MnCr₄N₄ [R3m] by ML-DFT (r2SCAN) => shear modulus 177 GPa